Estimated by a model fitted to DFT

α-Al2O3, N on O's site next to W on Al's site
functional: estimated HSE06
remark: shallow levels aren't counted
ε(+1/0) above the valence band maximum: 4.31 eV

rhombohedral LaAlO3, interstitial Y atom in charge state +3
functional: surrogate r2SCAN
migration barrier: 2.03 eV

hexagonal GaN, Y_Ga-Ga_i complex
functional: ML-HSE06
energy lowering upon pairing, Y_Ga(0) + Ga_i(+3) → Y_Ga–Ga_i(+3): 1 eV

bulk 2H-MoS2, Ge_Mo substitution paired with a hydrogen atom at an interstitial site
functional: estimated HSE06
equilibrium binding energy at mid-gap: 1.51 eV

2H-WS2 (P63/mmc), B_W-O_S pair
functional: estimated HSE06
equilibrium binding energy at mid-gap: 0.11 eV

monoclinic hafnium oxide, vanadium in an interstitial position complexed with K in an interstitial position
functional: ML-predicted HSE06
binding energy (positive if they attract) (K_i(+1) + vanadium_i(0) → K_i–vanadium_i(+1)): 0.18 eV

SrTiO3, Ni_i with charge +1, tetragonal
functional: surrogate r2SCAN
migration barrier: 1.69 eV

rutile GeO2, Al_Ge-Be_Ge complex
functional: surrogate HSE06
binding energy (positive if they attract) (between neutral defects): 0.86 eV